Learned estimates of DFT results for possibly hypothetical materials.

At the ML-DD-RSH-CAM level, a selenium vacancy (V_Se) in silver beryllium tin selenide (Ag₂BeSnSe₄) in I4̄, no. 82 (remark: further charges may be stable) shows a (+1/0) charge transition level above the VBM of 0.41 eV.

At the ML-HSE06 level, yttrium on the cadmium site (Y_Cd) in Cd₅SeS₄ in R3m, no. 160 (remark: further charges may be stable) shows a (+1/0) charge transition level above the VBM of 1.67 eV.

At the ML-DD-RSH-CAM level, interstitial H in KTcO4 in I41/a (remark: further charges may be stable) shows a (+1/0) charge transition level above the VBM of 4.29 eV.

According to ML-HSE06, sulfur on the phosphorus site (S_P) in LaSiP₃ in P2₁/c, no. 14 (remark: further charges may be stable) has a (+1/0) charge transition level above the VBM of 1.25 eV.

At the ML-r2SCAN with HSE06 band edges level, chlorine on the oxygen site (Cl_O) in Zn₂MoO₇Te in P2₁, no. 4 (remark: further charges may be stable) shows a (+1/0) charge transition level above the VBM of 3.40 eV.

At the ML-HSE06 level, interstitial hydrogen (Hᵢ) in tin sulfide (SnS₂) in P6₃mc, no. 186 (remark: further charges may be stable) shows a (+1/0) charge transition level above the VBM of 2.05 eV.

At the ML-DD-RSH-CAM level, a hafnium-on-arsenic antisite defect (Hf_As) in Hf₇AsO₁₆ in P1, no. 1 (remark: further charges may be stable) shows a (+1/0) charge transition level above the VBM of 1.66 eV.

At the ML-r2SCAN+rVV10 with HSE06 band edges level, a native thallium interstitial (Tlᵢ) in thallium magnesium sulfide (Tl₂MgS₄) in P4̄2m, no. 111 (remark: further charges may be stable) shows a (+1/0) charge transition level above the VBM of 1.65 eV.

At the ML-r2SCAN+rVV10 with HSE06 band edges level, phosphorus on the arsenic site (P_As) in gallium arsenide (GaAs) in P6₃mc, no. 186 (remark: further charges may be stable) shows a (+1/0) charge transition level above the VBM of 0.01 eV.

At the ML-DD-RSH-CAM level, tin on the indium site (Sn_In) in zinc indium gallium oxide (ZnInGaO₄) in Cmcm, no. 63 (remark: further charges may be stable) shows a (+1/0) charge transition level above the VBM of 4.11 eV.

According to ML-HSE06, hafnium on the indium site (Hf_In) in In₃CuAs₂Te₂ in P4̄m2, no. 115 (remark: further charges may be stable) has a (+1/0) charge transition level above the VBM of 0.56 eV.

At the ML-r²SCAN level, scandium on the aluminum site (Sc_Al) in aluminum nitride (AlN) in P6₃mc, no. 186 (remark: further charges may be stable) shows a (+1/0) charge transition level above the VBM of 0.05 eV.

According to ML-r2SCAN+rVV10 with HSE06 band edges, a native silicon interstitial (Siᵢ) in Mg₄Si₃As₆Te in R3, no. 146 (remark: further charges may be stable) has a (+1/0) charge transition level above the VBM of 1.10 eV.

According to ML-r2SCAN with HSE06 band edges, Mg on Cu's site in AgCuTaO4 in Pnma (remark: further charges may be stable) has a (+1/0) charge transition level above the VBM of 1.80 eV.

According to ML-DD-RSH-CAM, Mo on V's site in HfV2O7 in Pa-3 (remark: further charges may be stable) has a (+1/0) charge transition level above the VBM of 4.20 eV.

According to ML-DD-RSH-CAM, N on O's site in TmMoO4F in C2/m (remark: further charges may be stable; 4f levels left out) has a (+1/0) charge transition level above the VBM of 3.18 eV.

At the ML-DD-RSH-CAM level, interstitial hydrogen (Hᵢ) in magnesium mercury selenide (MgHgSe₂) in P3m1, no. 156 (remark: further charges may be stable) shows a (+1/0) charge transition level above the VBM of 1.59 eV.

At the ML-r2SCAN with HSE06 band edges level, Ga on Ti's site in MgTi2O5 in Cmcm (remark: further charges may be stable) shows a (+1/0) charge transition level above the VBM of 0.95 eV.

At the ML-DD-RSH-CAM level, iodine on the selenium site (I_Se) in HgCuSeBr in Pmma, no. 51 (remark: further charges may be stable) shows a (+1/0) charge transition level above the VBM of 1.43 eV.

At the ML-HSE06 level, Al on Mg's site in Mg2HgZnS4 in I-42m (remark: further charges may be stable) shows a (+1/0) charge transition level above the VBM of 2.80 eV.

According to ML-HSE06, a selenium-on-antimony antisite defect (Se_Sb) in bytízite (Cu₃SbSe₃) (remark: further charges may be stable) has a (+1/0) charge transition level above the VBM of 0.25 eV.

According to ML-HSE06, Th on Na's site in NaLaGa4S8 in Fddd (remark: further charges may be stable) has a (+1/0) charge transition level above the VBM of 3.07 eV.

At the ML-HSE06 level, antimony on the tin site (Sb_Sn) in magnesium tin arsenide (Mg₁₁SnAs₈) in P3̄m1, no. 164 (remark: further charges may be stable) shows a (+1/0) charge transition level above the VBM of 0.80 eV.

At the ML-HSE06 level, a phosphorus vacancy (V_P) in sodium zinc phosphide (NaZnP) in P4/nmm, no. 129 (remark: further charges may be stable) shows a (+1/0) charge transition level above the VBM of 1.25 eV.